{"compound": "SrZr0.75Sn0.25O3/BaZrO3 on Sr0.5Pb0.5Zr0.75Ge0.25O3(001)", "method": "an ML model of a dielectric-dependent hybrid with spin–orbit coupling", "remark": "this method failed a lab check", "hole barrier from the first layer into the second [eV]": -0.2}
{"compound": "NaTaO3/Ca0.5Pb0.5Sn0.25Ti0.75O3 on YAl0.25Lu0.75O3(001)", "method": "an ML model of a dielectric-dependent hybrid with spin–orbit coupling", "remark": "this method failed a lab check", "hole barrier from the first layer into the second [eV]": -1.2}
{"compound": "β-Al0.5In0.25Ga1.25O3/β-Al1.5Ga0.5O3 on β-Al1.5In0.25Ga0.25O3(001)", "method": "an ML model of a dielectric-dependent hybrid with spin–orbit coupling", "remark": "this method failed a lab check", "hole barrier from the first layer into the second [eV]": 0.4}
{"compound": "BaxSr1−xTiO3 (x = 0.5)/KNbO3, coherently strained to (001)-oriented NdScO3", "method": "an ML model of a dielectric-dependent hybrid with spin–orbit coupling", "remark": "this method failed a lab check", "hole barrier from the first layer into the second [eV]": 0.2}
{"compound": "KxAg1−xTaO3 (x = 0.5)/Sr0.5Pb0.5Zr0.5Ti0.5O3, coherently strained to (001)-oriented La0.5Y0.5Al0.25Lu0.75O3", "method": "an ML model of a dielectric-dependent hybrid with spin–orbit coupling", "remark": "this method failed a lab check", "hole barrier from the first layer into the second [eV]": -0.7}
{"compound": "SrZr0.75Sn0.25O3/PbZrO3 on SrSnO3(001)", "method": "an ML model of a dielectric-dependent hybrid with spin–orbit coupling", "remark": "this method failed a lab check", "hole barrier from the first layer into the second [eV]": -1.4}
{"compound": "La0.5Y0.5Al0.25Sc0.75O3/KNbO3, coherently strained to (001)-oriented LaInO3", "method": "an ML model of a dielectric-dependent hybrid with spin–orbit coupling", "remark": "this method failed a lab check", "hole barrier from the first layer into the second [eV]": -0.3}
{"compound": "PbTiO3/AgSbO3, coherently strained to (001)-oriented LSAT", "method": "an ML model of a dielectric-dependent hybrid with spin–orbit coupling", "remark": "this method failed a lab check", "hole barrier from the first layer into the second [eV]": 0.6}
{"compound": "NaTaO3/SrxPb1−xTiO3 (x = 0.5), coherently strained to (001)-oriented SrTiO3", "method": "an ML model of a dielectric-dependent hybrid with spin–orbit coupling", "remark": "this method failed a lab check", "hole barrier from the first layer into the second [eV]": -1.4}
{"compound": "Ca0.5Pb0.5Zr0.25Hf0.75O3/SrZrxSn1−xO3 (x = 0.5), coherently strained to (001)-oriented KTa0.25Nb0.75O3", "method": "an ML model of a dielectric-dependent hybrid with spin–orbit coupling", "remark": "this method failed a lab check", "hole barrier from the first layer into the second [eV]": 1.7}
{"compound": "β-Al1.25In0.25Ga0.5O3/β-In0.25Ga1.75O3 on β-AlIn0.5Ga0.5O3(−201)", "method": "an ML model of a dielectric-dependent hybrid with spin–orbit coupling", "remark": "this method failed a lab check", "hole barrier from the first layer into the second [eV]": -0.2}
{"compound": "KxNa1−xTaO3 (x = 0.5)/SrZrxHf1−xO3 (x = 0.75), coherently strained to (001)-oriented Ca0.5Pb0.5Zr0.5Ge0.5O3", "method": "an ML model of a dielectric-dependent hybrid with spin–orbit coupling", "remark": "this method failed a lab check", "hole barrier from the first layer into the second [eV]": 0.3}
{"compound": "KTaO3/Ba0.5Pb0.5ZrO3 on Ba0.5Sr0.5Zr0.75Hf0.25O3(001)", "method": "an ML model of a dielectric-dependent hybrid with spin–orbit coupling", "remark": "this method failed a lab check", "hole barrier from the first layer into the second [eV]": -0.4}
{"compound": "SrZrxGe1−xO3 (x = 0.75)/LaxY1−xScO3 (x = 0.5), coherently strained to (001)-oriented SrTiO3", "method": "an ML model of a dielectric-dependent hybrid with spin–orbit coupling", "remark": "this method failed a lab check", "hole barrier from the first layer into the second [eV]": -0.5}
{"compound": "NaNbO3/BiScO3 on LaScO3(001)", "method": "an ML model of a dielectric-dependent hybrid with spin–orbit coupling", "remark": "this method failed a lab check", "hole barrier from the first layer into the second [eV]": -0.5}
{"compound": "NaSbO3/CaHfxTi1−xO3 (x = 0.5), coherently strained to (001)-oriented SrTiO3", "method": "an ML model of a dielectric-dependent hybrid with spin–orbit coupling", "remark": "this method failed a lab check", "hole barrier from the first layer into the second [eV]": -0.7}
{"compound": "BaHfxTi1−xO3 (x = 0.75)/BaxPb1−xSnO3 (x = 0.5), coherently strained to (001)-oriented LSAT", "method": "an ML model of a dielectric-dependent hybrid with spin–orbit coupling", "remark": "this method failed a lab check", "hole barrier from the first layer into the second [eV]": -0.3}
{"compound": "Ba0.5Sr0.5TiO3/AgNbO3 on BaZr0.5Sn0.5O3(001)", "method": "an ML model of a dielectric-dependent hybrid with spin–orbit coupling", "remark": "this method failed a lab check", "hole barrier from the first layer into the second [eV]": -0.3}
{"compound": "KTaO3/Ca0.5Pb0.5Sn0.5Ti0.5O3 on Ba0.5Pb0.5Sn0.5Ti0.5O3(001)", "method": "an ML model of a dielectric-dependent hybrid with spin–orbit coupling", "remark": "this method failed a lab check", "hole barrier from the first layer into the second [eV]": -1.0}
{"compound": "KTaO3/PbSnO3, coherently strained to (001)-oriented Sr0.5Pb0.5HfO3", "method": "an ML model of a dielectric-dependent hybrid with spin–orbit coupling", "remark": "this method failed a lab check", "hole barrier from the first layer into the second [eV]": -0.4}
{"compound": "BaxPb1−xTiO3 (x = 0.5)/NaSbO3, coherently strained to (001)-oriented KTa0.25Sb0.75O3", "method": "an ML model of a dielectric-dependent hybrid with spin–orbit coupling", "remark": "this method failed a lab check", "hole barrier from the first layer into the second [eV]": 1.6}
{"compound": "CaxPb1−xTiO3 (x = 0.5)/BiAlO3, coherently strained to (001)-oriented NdGaO3", "method": "an ML model of a dielectric-dependent hybrid with spin–orbit coupling", "remark": "this method failed a lab check", "hole barrier from the first layer into the second [eV]": 0.8}
{"compound": "K0.5Ag0.5Ta0.75Nb0.25O3/SrZrxHf1−xO3 (x = 0.25), coherently strained to (001)-oriented NaTa0.75Nb0.25O3", "method": "an ML model of a dielectric-dependent hybrid with spin–orbit coupling", "remark": "this method failed a lab check", "hole barrier from the first layer into the second [eV]": 0.7}
{"compound": "Ba0.5Sr0.5Hf0.5Sn0.5O3/BaxPb1−xSnO3 (x = 0.5), coherently strained to (001)-oriented PbHf0.75Sn0.25O3", "method": "an ML model of a dielectric-dependent hybrid with spin–orbit coupling", "remark": "this method failed a lab check", "hole barrier from the first layer into the second [eV]": -0.5}
{"compound": "SrHfO3/YLuO3, coherently strained to (001)-oriented SrTiO3", "method": "an ML model of a dielectric-dependent hybrid with spin–orbit coupling", "remark": "this method failed a lab check", "hole barrier from the first layer into the second [eV]": -0.9}
{"compound": "β-Al1.25In0.5Ga0.25O3/β-Al1.25In0.25Ga0.5O3, coherently strained to (010)-oriented β-Ga2O3", "method": "an ML model of a dielectric-dependent hybrid with spin–orbit coupling", "remark": "this method failed a lab check", "hole barrier from the first layer into the second [eV]": 0.0}
{"compound": "BaSnxTi1−xO3 (x = 0.5)/LaScO3, coherently strained to (001)-oriented SrZr0.75Hf0.25O3", "method": "an ML model of a dielectric-dependent hybrid with spin–orbit coupling", "remark": "this method failed a lab check", "hole barrier from the first layer into the second [eV]": -0.1}
{"compound": "CaSnO3/PbSnO3, coherently strained to (001)-oriented Ba0.5Pb0.5SnO3", "method": "an ML model of a dielectric-dependent hybrid with spin–orbit coupling", "remark": "this method failed a lab check", "hole barrier from the first layer into the second [eV]": -1.1}
{"compound": "BaSnO3/BaHf0.5Sn0.5O3 on YInO3(001)", "method": "an ML model of a dielectric-dependent hybrid with spin–orbit coupling", "remark": "this method failed a lab check", "hole barrier from the first layer into the second [eV]": -0.1}
{"compound": "LaGaO3/Ba0.5Sr0.5Hf0.25Ti0.75O3, coherently strained to (001)-oriented KTaO3", "method": "an ML model of a dielectric-dependent hybrid with spin–orbit coupling", "remark": "this method failed a lab check", "hole barrier from the first layer into the second [eV]": -0.1}
{"compound": "β-AlGaO3/β-Al0.75In0.25GaO3 on β-Al0.75In0.5Ga0.75O3(010)", "method": "an ML model of a dielectric-dependent hybrid with spin–orbit coupling", "remark": "this method failed a lab check", "hole barrier from the first layer into the second [eV]": 0.0}
{"compound": "SrSnO3/BiGaO3 on KTa0.5Sb0.5O3(001)", "method": "an ML model of a dielectric-dependent hybrid with spin–orbit coupling", "remark": "this method failed a lab check", "hole barrier from the first layer into the second [eV]": -1.6}